# Machine-learning estimates (not first-principles results)

| crystal | space group | system | functional | remark | result |
|---|---|---|---|---|---|
| Ca4SiO2 | P2/m, No. 10 | V(Si)^{0} defect, Si-rich chemical potentials | ML-DFT (r2SCAN) | - | E_f 2.24 eV |
| Ir8Rh | I4/mmm, No. 139 | - | ML-DFT (r2SCAN) | - | ωp 8.39 eV |
| Al2CS | R3m, No. 160 | - | ML-r2SCAN+rVV10 | - | electron band mass 0.36 m_0 |
| silver(001) bonded to gallium oxide (11−20) (corundum type) | - | - | ML-r2SCAN+rVV10 with HSE06 band edges | - | n-SBH 0.55 eV |
| full-Heusler Co2FeAl(110)/hexagonal molybdenum mononitride (10-11) junction, coincidence cell 3 | - | - | ML-r2SCAN+rVV10 | this method failed a lab check | W_sep 3.68 J/m² |
| a-Si0.9Hf0.1O2 deposited on Ge7Sn | - | - | ML-r2SCAN with hybrid band edges | a learned potential made the glass; this method failed a lab check | conduction-band edge of Si0.9Hf0.1O2 above that of Ge7Sn 4.55 eV |
| a-Ta0.8Mg0.2O2.2 deposited on 4H-SiC | - | - | ML-r2SCAN with hybrid band edges | a learned potential made the glass; this method failed a lab check | conduction-band edge of Ta0.8Mg0.2O2.2 above that of 4H-SiC 0.42 eV |
| InK6AsP2O11 | Cc, No. 9 | - | ML-GW (G0W0 from r2SCAN) | - | predicted band gap Eg 6.23 eV |